Estimates from a network trained on simulations for real and hypothetical materials (not simulated directly).

Sr4OF6 (space group P63mc) by ML-HSE → E$_{f}$ -3.77 eV/atom
SrLaMg4C4 (space group P21/m) by ML-HSE → E$_{f}$ -0.04 eV/atom